Neural-network predictions for known or invented materials (not simulated directly).

crystal & symmetry & system & functional & remark & result \\
\hline
NbW$_{3}$S$_{8}$ & Pmm2 & - & ML-r²SCAN+rVV10 & - & compression modulus 59 GPa \\
Sr$_{2}$Li$_{4}$CrWN$_{6}$ & Cm & - & ML-r2SCAN & - & ΔH$_{f}$ -0.88 eV atom⁻¹ \\
YVO$_{4}$(110) covered by Rh(001) & - & - & ML-r²SCAN+rVV10 with HSE06 band edges & - & φ$_{Bn}$ 0.69 eV \\
a-Sb$_{32}$Se$_{20}$Te$_{48}$ & - & - & ML-r²SCAN+rVV10 & a learned potential made the glass & formation energy -0.04 eV atom⁻¹ \\
Al$_{2}$O$_{3}$/InZr interface & - & - & ML-r2SCAN & a learned potential made the glass & ideal work of separation with unrelaxed surfaces 1.07 J/m2 \\
Mg$_{3}$Zn$_{2}$CdAs$_{3}$F$_{3}$ & Pmmm & - & ML-r2SCAN & - & static relative permittivity 21.5 \\
Ba$_{2}$ZrO$_{4}$ & Pbam & Li$_{\mathrm{Ba}}$ & ML-HSE06 & further charges may be stable & acceptor ionization energy (0/-1) 0.66 eV \\
a-Ge$_{0.36}$Si$_{0.33}$B$_{0.31}$O$_{1.845}$ & - & - & ML-r2SCAN & a learned potential made the glass & ε(0) 4.36 \\
Ca$_{2}$TiPo$_{4}$ & Pnma & Ti$_{\mathrm{i}}$ & ML-HSE06 & further charges may be stable & acceptor ionization energy (0/-1) 1.40 eV \\
SiZrO4 & I-4m2 & (100) surface & ML-r2SCAN & - & ΔE_H* (r2SCAN) 1.13 eV \\
YAu$_{2}$Zn$_{4}$ (041) surface & Cmmm & - & ML-r2SCAN & - & work function 4.04 eV \\
TeO(P$_{2}$O$_{7}$) & C2/m & - & ML-r²SCAN and r²SCAN+rVV10 & - & static relative permittivity 8.8 \\
Ba3AlAs3 & Pnma & (100) surface & an ML model of the study of adsorption in HSE06 (starting from r²SCAN+rVV10's structures) & - & DFT-HSE06 adsorption energy of atomic sulfur -1.24 eV \\
Mg2Mn2Zn2CdCoO8 & P-1 & - & an ML model of an optimally tuned hybrid with spin-orbit coupling & - & predicted bandgap 2.61 eV \\
ZrMoO$_{5}$ & C2/c & - & ML-r2SCAN & - & static relative permittivity 22.8 \\
Hg$_{2}$SnCd$_{3}$As$_{4}$ & Pm & neutral V$_{\mathrm{Hg}}$, Hg-rich limit & ML-r2SCAN & - & formation energy 0.51 eV \\